# Predictions of a model fitted to DFT for possibly hypothetical materials (not simulated directly)

We ran ML-r2SCAN+U shifted to the HSE06 gap on KCr(SO4)2 (space group P-3) and found that its refractive index at 589 nm (E ⊥ c) is 1.7.
We ran ML-r2SCAN shifted to the HSE06 gap on Sr2Mg2OSe2F2 (space group I4/mmm) and found that its refractive index at 589 nm (E ⊥ c) is 2.1.
When Cr6In4SbBr3O16 (space group I-42m) is calculated with ML-r2SCAN shifted to the HSE06 gap, the refractive index at 589 nm (E ⊥ c) is 2.1.
We ran ML-r2SCAN+rVV10 shifted to the HSE06 gap on Mg2SeBr2 (space group R-3m) and found that its refractive index at 589 nm (E ⊥ c) is 2.1.
When ZnNi2F6 (space group P-31m) is calculated with ML-r2SCAN+U shifted to the HSE06 gap, the refractive index at 589 nm (E ⊥ c) is 1.6.
When Ag2MnGeS4 (space group I-42m) is calculated with ML-r2SCAN shifted to the HSE06 gap, the refractive index at 589 nm (E ⊥ c) is 2.7.
We ran ML-r2SCAN+rVV10 shifted to the HSE06 gap on Cs6La3YTiHgS12 (space group R-3m) and found that its refractive index at 589 nm (E ⊥ c) is 2.5.
We ran ML-r2SCAN+rVV10 shifted to the HSE06 gap on Ga8Po8Te3Se (space group P312) and found that its refractive index at 589 nm (E ⊥ c) is 4.1.
When K2Zn2PdO4 (space group P42/m) is calculated with ML-r2SCAN shifted to the HSE06 gap, the refractive index at 589 nm (E ⊥ c) is 2.0.
We ran ML-r2SCAN+rVV10 shifted to the HSE06 gap on Cs2CdGeTe4 (space group I-42m) and found that its refractive index at 589 nm (E ⊥ c) is 2.9.
We ran ML-r2SCAN+rVV10 shifted to the HSE06 gap on Ca8As3PBr4 (space group R-3m) and found that its refractive index at 589 nm (E ⊥ c) is 2.7.
We ran ML-r2SCAN+rVV10 shifted to the HSE06 gap on Nb3TeI7 (space group P63mc) and found that its refractive index at 589 nm (E ⊥ c) is 3.0.
When Na5AuTe2S (space group P4/mmm) is calculated with ML-r2SCAN shifted to the HSE06 gap, the refractive index at 589 nm (E ⊥ c) is 2.1.
When CsAgCeBr6 (space group P-31c) is calculated with ML-r2SCAN+rVV10 shifted to the HSE06 gap, the refractive index at 589 nm (E ⊥ c) is 2.2.
When BeAl2GeN4 (space group I-42m) is calculated with ML-r2SCAN shifted to the HSE06 gap, the refractive index at 589 nm (E ⊥ c) is 2.1.
When HfOTe (space group P4/nmm) is calculated with ML-r2SCAN shifted to the HSE06 gap + spin-orbit coupling, the refractive index at 589 nm (E ⊥ c) is 3.9.
When LiHfNSe (space group R-3m) is calculated with ML-r2SCAN shifted to the HSE06 gap, the refractive index at 589 nm (E ⊥ c) is 2.9.
When Zn5Te4S (space group P3m1) is calculated with ML-r2SCAN+rVV10 shifted to the HSE06 gap, the refractive index at 589 nm (E ⊥ c) is 2.8.
We ran ML-r2SCAN shifted to the HSE06 gap on CaCdOSe (space group P3m1) and found that its refractive index at 589 nm (E ⊥ c) is 2.4.
When K2NaC6N9 (space group P63/m) is calculated with ML-r2SCAN shifted to the HSE06 gap, the refractive index at 589 nm (E ⊥ c) is 1.7.
When TmVO4 (space group I41/amd) is calculated with ML-r2SCAN shifted to the HSE06 gap, the refractive index at 589 nm (E ⊥ c) is 2.0.
When Ba7SrSb2P2O2 (space group I4mm) is calculated with ML-r2SCAN+rVV10 shifted to the HSE06 gap, the refractive index at 589 nm (E ⊥ c) is 3.2.
When MgMnF6 (space group R-3m) is calculated with ML-r2SCAN+U shifted to the HSE06 gap, the refractive index at 589 nm (E ⊥ c) is 1.6.
We ran ML-r2SCAN+rVV10 shifted to the HSE06 gap on Ca4Bi2Te (space group I4/mmm) and found that its refractive index at 589 nm (E ⊥ c) is 4.1.